# Properties predicted by machine learning (not first-principles results)

[ML-r2SCAN with HSE06's shift] a-Ga0.77Ti0.23O1.61 (remark: a learned potential made the glass; this method failed a lab check): predicted optical band gap (Tauc) = 4.2 eV
[ML-r2SCAN] SrTi(BO3)2 (Pm): shear modulus = 45 GPa
[ML-HSE06 + spin-orbit coupling] interface of MgSe0.4375S0.5625 with InSb grown on GaP0.875Sb0.125(001) (remark: this method failed a lab check): conduction band offset ΔE_c (positive if lower in the first layer) = -0.8 eV
[ML-r2SCAN] body-centered cubic W, dilute Ge impurity: E_sol relative to the pure solute element = 1.2 eV
[ML-r2SCAN] RhAlHfGe (F-43m, #216), rhodium–aluminum anti-site defect pair, charge: 0: energy required to interchange two atoms on nearby lattice sites = 1.3 eV
[ML-r2SCAN+rVV10] a-S0.52P0.2Se0.19Zr0.09 (remark: a learned potential made the glass): formation energy per atom = -0.4 eV/atom
[ML-r2SCAN+rVV10] NbLaGe (P2/m, #10): mean linear CTE at room temperature = 9 ppm/°C
[ML-r2SCAN] Mn3Rh (P63/mmc, #194): incompressibility = 117 GPa
[ML-r2SCAN+rVV10] ordered Ba0.875Ca0.125MgO2 (I-42d, #122): conduction-band effective mass = 0.7 mₑ
[ML-r2SCAN] ZrB12 on AlAs(001): energy per unit interface area = 1.6 J/m2
[ML-r2SCAN] amorphous silicon tantalum aluminum oxynitride (Ta/(Si+Ta+Al) = 0.14, Al/(Si+Ta+Al) = 0.12, N/(N+O) = 0.14) (remark: a learned potential made the glass): predicted electronic gap counting tail states = 2.9 eV
[ML-HSE06 on a learned potential's paths] HfMg4S6 (C2/m, #12), Mg diffusing interstitially, ion charge: 1, path: the easiest: activation barrier for hopping = 1.1 eV
[ML-r2SCAN+rVV10 with HSE06 band edges] Ge2SeS (P21/m), O on Se's site (remark: further charges may be stable): (−/0) defect level above the top of the valence band = 1.4 eV
[ML-HSE06] Sc2Gd2PbO7 (P42/mnm, #136): high-frequency dielectric constant ε_∞ = 4.6
[ML-r2SCAN+rVV10 with HSE06 band edges] CoPt(001) on top of BaMoO4(001) (remark: this method failed a lab check): E_c − E_F at the interface = 1.0 eV
[ML-r2SCAN+rVV10 with HSE06 band edges] ScNiSb(110)/TaRuSb(110) interface: valence band offset ΔE_v (positive if lower in the substrate) = 0.4 eV
[ML-HSE06] UBaKGe2S10 (P63/m, #176): predicted band gap = 2.4 eV
[ML-r2SCAN+rVV10] ordered CuAlTe1.5S0.5 (C2, #5): shear modulus = 29 GPa
[ML-r2SCAN+U] V3KSi6O17 (C2/m, #12): conduction-band effective mass = 34 mₑ
[ML-r2SCAN with HSE06 band edges] NbLiO2 (R3m, #160), Co_{i} (remark: further charges may be stable): (0/+) defect level above the top of the valence band = 1.5 eV
[ML-r2SCAN+rVV10] a-InGaZnOx (In:Ga:Zn = 50:43:7) (remark: a learned potential made the glass): gravimetric density = 6.2 g cm⁻³
[ML-r2SCAN] a-Al2O3/PbNb interface (remark: a learned potential made the glass): unrelaxed work of separation = 0.3 J/m2
[ML-PBEsol] (11-20) Zr3ScC3Sb surface (P63mc, #186): specific surface energy = 1.9 J/m2
[ML-r2SCAN] (0001) Al8AgY3 surface (R3m, #160): specific surface energy = 1.2 J/m2